Estimates from a network trained on simulations (not simulated directly)

[ML-r2SCAN with hybrid band edges] amorphous Al0.5Ti0.5O1.27F0.32 on 4H-SiC (remark: a learned potential made the glass; this method failed a lab check): electron barrier = -0.14 eV